Within ML-r²SCAN+rVV10, ordered SbSI₀.₅Cl₀.₅ [Cm] is found to have a valence-band hole effective mass of 0.95 m_e.
Sr2HoNbO6 [Imm2] was studied in ML-DFT (r2SCAN), where its high-frequency dielectric constant equals 4.21.